## orthorhombic ordered In0.25Al0.75Sb (Pmn2_1)
ML-r2SCAN+rVV10 results
volume: 30.6 Å³/atom

## orthorhombic BiPd3O2(TeO3)2Br (Pmmn)
ML-r2SCAN+rVV10 results
volume: 15.7 Å³/atom